About these data: all values are estimated by a machine-learned model of the named method and are neither calculated nor measured. Some random noise has been added.

The table lists the ML-r2SCAN+rVV10 separation energy per unit area (after relaxation, impurity kept on the side that minimizes the energy) for the Cu(111)-on-rock salt-type LiF(110) interface carrying an amount of B equivalent to 1/2 ML (remark: this method failed a lab check: a work of adhesion's change between two substrates) as 0.46 J/m2.
Going by ML-HSE06, the binding energy (separated minus paired, all defects neutral) for Ni at an interstitial site paired with a single Pd atom replacing Ge at nearest-neighbour distance in Ge (Fd-3m) should be about 1.2 eV.
Applied to interstitial H and Bi at a site normally held by Sc side by side in Sc2O3 (Ia-3), ML-HSE06 gives the neutral-state binding energy as 1.4 eV.
If you need the relaxed work of adhesion for Rh(001) on quartz-type SiO2(0001) with F at a dose of 8.8e14 cm^-2 trapped beneath the film (remark: not checked against measurements), ML-r2SCAN gives 0.08 J/m².
In the ML-HSE06 description of the nearest-neighbour pair of substitutional Bi on the S site and the H-on-S substitution in MoS2 (P63/mmc) (remark: all defects neutral), the binding energy is 0.63 eV.
Property: segregation energy per atom (most stable interface position minus a position inside the semiconductor); system: the VSi2/Ge(001) interface with a single B atom replacing Ge (remark: an idealized interface); ML-r2SCAN value: 0.47 eV.
Density functional theory with ML-HSE06 puts the pair binding energy (energy of the isolated neutral defects minus that of the neutral pair) for a single F atom replacing Ge as a nearest neighbour of Co occupying one Ge site in SiGe, ordered as zinc blende (the real alloy is random) at 1.2 eV.
Next is Pb(111) on MoSi2(001) (molybdenum disilicide structure) with O impurities at 9.8e14 cm⁻² trapped beneath the film (remark: not checked against measurements), where ML-r2SCAN puts the film-substrate work of separation (including relaxation, with the impurity remaining on the surface where it is more stable) at about 1.2 J/m².
Modelling Y substituting for Ge immediately neighbouring Cr occupying one Ge site in SiGe, ordered as zinc blende (the real alloy is random) with ML-HSE06, one finds that the pairing energy (isolated neutral defects minus neutral pair, positive if bound) is 1.1 eV.
Evaluating the sequential binding energy (energy with which the preformed neutral cluster holds one further neutral interstitial) for silicon containing one Ni atom in an interstitial position attached to a vacant site bordered by one C in substitutional positions with ML-HSE06 gives 3.81 eV.
The ML-HSE06 number for the pair dissociation energy (energy needed to split the neutral pair into isolated neutral defects) of zinc-blende BAs with one Hf atom in an interstitial position sitting right next to interstitial B is about 1.4 eV.
